These calculated values have been blurred a little, so none is exact.

Question: For the β-Ga2O3(-201)–Yb interface (remark: this method failed its lab check), what is the electron barrier in approximate r2SCAN with HSE06 band edges? Answer: -0.22 eV.
System: substitutional Se on Si site 4 (1 Co and 4 Si neighbors) in layer 2 of the a-Co0.50Si0.50/Si interface (sample 2); functional: approximate HSE06 with spin–orbit coupling; shift of the electron barrier: -0.69 eV.
In the case of 1L-PbI2/1L-Sb2Te2Se, the electron barrier from the lower sheet into the upper from approximate r2SCAN+rVV10 with HSE06 band edges is about 0.44 eV.
Approximate r2SCAN meta-GGA | arsenic occupying the nitrogen site at the boundary between the Al0.25Ga0.75N layer and the underlying GaN(0001) (2.85×10¹⁴ per cm²) | energy relative to the main interface site (in place of N, in the fourth atomic layer of GaN) | 0.00 eV
